Machine-learning estimates, not calculations

| crystal | space group | case | theory | remark | result |
|---|---|---|---|---|---|
| wurtzite AlN | P63mc | substitutional As on the Al sublattice paired with Sc replacing an Al atom | ML-HSE06 | - | neutral-state association energy 0.26 eV |
| α-quartz SiO2 | P3221 | Fe replacing a Si atom paired with Sc replacing a Si atom | ML-estimated HSE06 | shallow levels aren't counted | location of ε(+1/0) above the valence band edge 0.65 eV |
| germanium | - | Cl on Ge's site next to N on Ge's site | ML-predicted HSE06 | - | complex binding energy for total charge +1 2.62 eV |
| GeO2 | - | Br_i(+1), rutile | ML-predicted HSE06 | - | energy barrier for diffusion (excluding formation) 0.6 eV |
| rhombohedral LaAlO3 | - | substitutional Ni on the Al site with the Zn-on-La substitution as its nearest neighbour | ML-estimated HSE06 | shallow levels aren't counted | location of ε(-1/-2) above the valence band edge 1.82 eV |
| diamond | - | N interstitial as a nearest neighbour of the B_C substitutional defect | ML-predicted HSE06 | - | binding energy (positive if they attract) (B_C(-1) + N_i(-1) → B_C–N_i(-2)) -0.93 eV |
| fluorite-type NiSi2 | - | vacancy-mediated Ag_Si (V_Si partner) | ML-predicted r2SCAN | - | migration barrier 1.79 eV |
| ZrSiO4 | I41/amd | indium atom occupying a silicon site paired with a nitrogen atom occupying an oxygen site | ML-HSE06 | shallow levels aren't counted | CBM-referenced depth of ε(+1/0) 4.65 eV |
| diamond cubic Si | Fd-3m | nearest-neighbour pair of Al substituting for Si and a single Mn interstitial | ML-estimated HSE06 | shallow levels aren't counted | position of the +1/0 level above the VBM 0.88 eV |
| wurtzite GaN | - | first-neighbour pair formed by the Ga interstitial and Be at an interstitial site | ML-estimated HSE06 | shallow levels aren't counted | location of ε(+5/+3) above the valence band edge 1.27 eV |
| BeO | P63mc | migration of interstitial phosphorus, wurtzite, charge +1 | ML-estimated r2SCAN | - | long-range migration barrier 1.55 eV |
| hafnon, HfSiO4 | - | lutetium atom occupying a hafnium site next to an oxygen vacancy | ML-estimated HSE06 | shallow levels aren't counted | (-1/-3) level measured from the valence band maximum 6.7 eV |
| 4H-SiC | - | Pd_C-Pd_C pair | ML-predicted HSE06 | shallow levels aren't counted | +2/+1 level, VBM-referenced 0.87 eV |
| zinc-blende AlAs | - | Ta interstitial [+4] | ML-r2SCAN | - | migration barrier 2.08 eV |
| orthorhombic Si2N2O | - | B_Si substitutional defect next to P occupying one N site | surrogate HSE06 | shallow levels aren't counted | ε(0/-1) − E_V 2.54 eV |
| monoclinic HfO2 | - | nearest-neighbour pair of one N atom in an interstitial position and a single Al atom replacing Hf | ML-predicted HSE06 | shallow levels aren't counted | transition level above valence band (+1/0) 2.59 eV |
| TiN | - | Li on Ti moving with a neighbouring V_Ti, rock-salt | ML-predicted r2SCAN | - | long-range migration barrier 3.03 eV |
| CuAu-type InGaAs2 | - | nearest-neighbor pair of Ga replacing an In atom and Ca in place of one Ga atom, an ordered alloy | estimated HSE06 | - | binding energy (positive if they attract) (between neutral defects) 0.08 eV |
| bixbyite In2O3 | - | nearest-neighbour configuration of N at a site normally held by O and one Be atom in place of a host In atom | ML-predicted HSE06 | - | charge-neutral pair binding energy 1.45 eV |
| bixbyite Sc2O3 | - | complex of the Se-on-O substitution and an extra C atom between lattice sites at nearest-neighbour separation | surrogate HSE06 | - | defect-pair binding energy for Se_O(0) + C_i(+4) → Se_O–C_i(+4) 0.87 eV |
| θ-Al2O3 | - | substitutional W on the Al site as a nearest neighbour of substitutional Sc on the Al site | surrogate HSE06 | - | binding energy (attraction positive) for Sc_Al(0) + W_Al(0) → Sc_Al–W_Al(0) 0.14 eV |
| romarchite (SnO) | - | Ga occupying one Sn site adjacent to the Cl_O substitutional defect | surrogate HSE06 | - | binding energy of the neutral pair 0.96 eV |
| hexagonal La2O3 | P-3m1 | 1NN complex of substitutional C on the O site with P at a site normally held by La | ML-estimated HSE06 | shallow levels aren't counted | transition level above valence band (+4/+2) 2.96 eV |
| beta-Si3N4 | - | Si_N-Cr_i pair | ML-estimated HSE06 | shallow levels aren't counted | +2/+1 charge-state transition energy above the VBM 2.03 eV |